Learned estimates of DFT results (not first-principles results):

[ML-DFT-r2SCAN] Ti₃Ir/a-HfSiO₄ (remark: a learned potential made the glass; this method failed a lab check): metal gate effective work function = 3.94 eV